Estimates, from a fitted model

# ML-estimated second-order elastic constant C11 [GPa]; ML-estimated highest phonon frequency [cm⁻¹]
La3SiGe6 = 119, 310
AlAs0.6N0.4 = 175, 638
Dy0.85Ce0.15 = 64, 137
Sr3MgTa2O9 = 264, 851
Ga0.97Si0.03 = 88, 280
Sc0.8Tb0.2 = 88, 212
Sb0.94Co0.06 = 95, 183
Ba0.4Cd0.6F2 = 121, 405
ordered K0.5Rb0.5Br = 34.1, 116
Ag0.94Au0.06 = 133, 173
HfO12 = 45.2, 1493
Fe0.51Rh1.49 = 324, 236
TbPd3C = 218, 510
Ca3Sn7 (Im-3m, cubic) = 74, 179
LaCu4Sb12 (Im-3, cubic) = 118, 192
NbPRu (P-62m, hexagonal) = 386, 410